Estimated by a model fitted to DFT

Within ML-DFT-HSE06, a pair made of As incorporated on the Si sublattice and interstitial K in low quartz (silica) is found to have a binding energy Eb (neutral pair from neutral constituents, positive = bound) of 4.86 eV.
Within surrogate DFT-HSE06, a pair made of Sn incorporated on the Ga sublattice and Ti incorporated on the Ga sublattice in gallium nitride is found to have a binding energy Eb (Sn_Ga (q = +1) + Ti_Ga (q = +1) ⇌ (Sn_Ga–Ti_Ga) (q = +2), positive = bound) of -0.42 eV.
Within surrogate DFT-HSE06, a pair made of Re incorporated on the Ca sublattice and Zn incorporated on the Ca sublattice in calcium fluoride in Fm-3m, No. 225 is found to have a binding energy Eb (EF at the CBM, positive = bound) of -0.25 eV.
Within ML-DFT-HSE06, Al on Si's site next to interstitial vanadium (V, which isn't a vacancy) in diamond cubic Si in Fd-3m is found to have a binding energy Eb (neutral pair from neutral constituents, positive = bound) of 1.69 eV.
A pair made of Cl incorporated on the O sublattice and an O-site vacancy in antiferrodistortive strontium titanate was studied in surrogate DFT-HSE06, where its binding energy Eb (EF at the CBM, positive = bound) equals 0.02 eV.
Within ML-predicted DFT-HSE06, a pair made of Al incorporated on the Ga sublattice and interstitial Mn in monoclinic gallium oxide is found to have a binding energy Eb (Al_Ga (q = 0) + Mn_i (q = +2) ⇌ (Al_Ga–Mn_i) (q = +2), positive = bound) of -0.02 eV.
A pair made of W incorporated on the Hf sublattice and an O interstitial in hafnium oxide in Pca2_1, No. 29 was studied in surrogate DFT-HSE06, where its binding energy Eb (Fermi level at the host's own trapped hole's level, positive = bound) equals -1.22 eV.
A pair made of Zn incorporated on the Al sublattice and interstitial Co in aluminum nitride was studied in estimated DFT-HSE06, where its binding energy Eb (Zn_Al (q = -1) + Co_i (q = +2) ⇌ (Zn_Al–Co_i) (q = +1), positive = bound) equals 1.57 eV.
Li on Ga's site next to interstitial Cu in zinc-blende GaAs in F-43m was studied in ML-predicted DFT-HSE06, where its binding energy Eb (Li_Ga (q = -2) + Cu_i (q = +1) ⇌ (Li_Ga–Cu_i) (q = -1), positive = bound) equals 1.08 eV.
A pair made of F incorporated on the C sublattice and S incorporated on the C sublattice in 4H-silicon carbide was studied in ML-DFT-HSE06, where its binding energy Eb (neutral pair from neutral constituents, positive = bound) equals 1.71 eV.
A pair made of Sn incorporated on the Zn sublattice and Sr incorporated on the Zn sublattice in zinc oxide was studied in surrogate DFT-HSE06, where its binding energy Eb (EF at midgap, positive = bound) equals 0.05 eV.
Within ML-predicted DFT-HSE06, a pair made of Li incorporated on the Zr sublattice and N incorporated on the O sublattice in ordered Hf0.5Zr0.5O2 in Pc, No. 7 (ordered alloy) is found to have a binding energy Eb (neutral pair from neutral constituents, positive = bound) of 3.96 eV.